Estimates for ideal, clean interfaces

Within ML-predicted r2SCAN+rVV10, P21/m TaSe3(10-2) on Fm-3m Cu(100) is found to have a work of separation W_sep of 1.4 J/m².

Within ML-predicted r2SCAN+rVV10, Pt₂Si(101)/GeSe(100) (remark: this method failed a lab check: work of separation) is found to have a work of separation W_sep of 1.2 J/m².

Fd-3m YPt2(111) on Im-3m K(110) was studied in ML-predicted r2SCAN+rVV10, where its work of separation W_sep equals 1.4 J/m².

Within ML-predicted r2SCAN+rVV10, GaAs(110)/ZnIn₂Se₄(100) is found to have a work of separation W_sep of 0.5 J/m².

Pd₂B(110)/Pt(100) was studied in ML-predicted r2SCAN+rVV10, where its work of separation W_sep equals 3.6 J/m².

MgCu₂(111)/tetragonal ZrO₂(001) was studied in ML-predicted r2SCAN+rVV10 (remark: this method failed a lab check: work of separation), where its work of separation W_sep equals 1.2 J/m².

TbAsO₄(100)/LiCoO₂(0001) was studied in ML-predicted r2SCAN+rVV10, where its work of separation W_sep equals 0.9 J/m².

Within ML-predicted r2SCAN+rVV10, WC(11-20)/NiWO₄(120) (remark: this method failed a lab check: work of separation) is found to have a work of separation W_sep of 2.2 J/m².

Within ML-predicted r2SCAN+rVV10, the LaOCl(001)–Rh(001) interface (remark: this method failed a lab check: a work of adhesion's change between two substrates) is found to have a work of separation W_sep of 0.9 J/m².

Within ML-predicted r2SCAN+rVV10, bcc W(100)/NdMg₂(100) is found to have a work of separation W_sep of 3.5 J/m².

Within ML-predicted r2SCAN+rVV10, TaSi₂(0001)/LiI(110) (remark: this method failed a lab check: work of separation) is found to have a work of separation W_sep of 0.8 J/m².

Ti₃Al(10-10)/MnF₂(110) was studied in ML-predicted r2SCAN+rVV10 (remark: this method failed a lab check: work of separation), where its work of separation W_sep equals 2.4 J/m².